formula  space group  functional  low-frequency dielectric constant
cubic Sr6ZrO8  Fm-3m  ML-DFT (r2SCAN)  14.1
orthorhombic K2Al2Si3O10·2H2O  Fdd2  ML-DFT (r2SCAN)  5.50
orthorhombic GdInO3  Pnma  ML-r2SCAN and PBEsol+U  26.2
rhombohedral RbPt2S3  R-3m  ML-r2SCAN and r2SCAN+rVV10  10.0
orthorhombic CsAsO2  Pbcm  ML-DFT (r2SCAN)  7.1
rhombohedral Al31WO48  R3  ML-DFT (r2SCAN)  10.0
monoclinic Ba2SiO4  P2_1  ML-hybrid DFT (HSE06)  14.8
trigonal HfZr2Se6  P-3m1  ML-r2SCAN and r2SCAN+rVV10  36.6
orthorhombic ErScAl2O6  Pmn2_1  ML-hybrid DFT (HSE06)  17.6
trigonal LiY6AlO11  P31c  ML-DFT (r2SCAN)  13.8
cubic Mg3Al2Ge3O12  Ia-3d  ML-DFT (r2SCAN)  15.2
rhombohedral ZnInNiSnF12  R-3  ML-r2SCAN and HSE06  6.16